Rough figures, taken from calculations and perturbed at random.

For diffusion of interstitial vanadium in 4H-SiC (P63mc, #186, q = 0, unpaired electrons: 1) (remark: The lowest form's or the saddle's largest moves, in the smaller cell and then in HSE06, add up to over 0.8 Å, so HSE06's value is less sure), we find the approximate r2SCAN upper bound on the migration barrier (in all three dimensions) to be about 3.6 eV.
If you need the upper bound on the migration barrier (in all three dimensions) for F migration by the interstitial mechanism in SnO (P4/nmm, tetragonal, charge -1), approximate r2SCAN gives about 0.85 eV.
Approximate r2SCAN | diffusion of interstitial Hf in α-quartz SiO2 (P3221, #154, q = +2) (remark: The lowest form's or the saddle's largest moves, in the smaller cell and then in HSE06, add up to over 0.8 Å, so HSE06's value is less sure; At the highest saddle the closed shell isn't the lowest electronic state) | upper bound on the migration barrier (in all three dimensions) | 2.32 eV
We consider diffusion of interstitial Ni in orthorhombic Si2N2O (Cmc21, #36, q = 0), for which the approximate r2SCAN upper bound on the migration barrier (within the (1 0 0) plane) is 1.91 eV.
This section concerns vacancy-mediated S diffusion on the O sublattice in wurtzite BeO (P63mc, #186, q = 0) (remark: At the highest saddle the closed shell isn't the lowest electronic state), whose upper bound on the migration barrier (in all three dimensions) in approximate r2SCAN is 5.5 eV.
The predicted upper bound on the migration barrier (within the (0 0 1) plane) for diffusion of interstitial Co in ordered crystalline InGaZnO4 (P2/m, #10, q = +2, unpaired electrons: 3), using approximate r2SCAN, is about 0.48 eV.
Approximate r2SCAN | diffusion of interstitial La in polar orthorhombic HfO2 (Pca21, #29, q = +3) (remark: In r2SCAN a form with the displaced host atom further from the guest, or the host further rearranged, lies up to 0.3 eV below the lowest compact form; The r2SCAN search in 96 sites also met a path whose top is at only about 2.9 eV) | upper bound on the migration barrier (within the (0 1 0) plane) | 3.16 eV
As for diffusion of interstitial Sb in monoclinic ZrO2 (P21/c, #14, q = -1), the upper bound on the migration barrier (in all three dimensions) with approximate r2SCAN comes out at about 2.6 eV.
For diffusion of interstitial Ti in rhombohedral YOF (R-3m, #166, q = +4) (remark: r2SCAN's barrier changed by +0.55 eV from the smaller supercell to the larger, so it may not be converged in the cell's size; In r2SCAN a form with the displaced host atom further from the guest, or the host further rearranged, lies up to 0.8 eV below the lowest compact form; In r2SCAN the search met a form with two or more host atoms on other elements' sites, 3.5 eV under the path's top; The r2SCAN search in 96 sites also met a path whose top is at only about 2.0 eV), the upper bound on the migration barrier (in all three dimensions) expected from approximate r2SCAN is 5.08 eV.
What does approximate r2SCAN give for the upper bound on the migration barrier (in all three dimensions) of diffusion of interstitial Br in ordered ferroelectric Hf0.5Zr0.5O2 (Pc, #7, q = -1) (remark: In r2SCAN a form with the displaced host atom further from the guest, or the host further rearranged, lies up to 0.6 eV below the lowest compact form)? about 2.17 eV.
Density functional theory with approximate r2SCAN puts the upper bound on the migration barrier (in all three dimensions) for vacancy-mediated S diffusion on the As sublattice in ordered zincblende In0.5Ga0.5As (P-4m2, #115, q = +2) (remark: The search reached its limit of time before it had tried every likely hop, so a lower path is likelier than usual; The guest and the vacancy have formal charges of one sign, so they may repel, and be kept together only by the definition) at 2.52 eV.
